Estimates, from a fitted model

For each compound: ML-estimated band gap [eV]; ML-estimated Debye temperature [K]; ML-estimated formation enthalpy [eV/atom]; ML-estimated bulk modulus [gigapascals]; ML-estimated volume per atom [Å³/atom]
CuInSe₁.₈₈Te₀.₁₂: 0.97 222 -0.51 55 24.6
ZnC₀.₉₅Ge₀.₀₅N₂: 4.12 364 -0.17 69 13.25
CrAlSe3: 1.27 240 -0.88 36.6 22.9
Gd0.97Lu0.03B66: 0.98 1116 -0.14 198 7.78
Ag1 I2 Nb1 O8: 2.84 279 -1.01 44.9 14.66
B9 Na2 O19 Rb3 Yb2: 3.72 392 -2.82 52 12.98
Ag1 Cd2 Ga1 Te4: 1.17 168 -0.39 40.2 31.4
Ir1 La2 Mn1 O6: 0.54 342 -2.63 155 12.71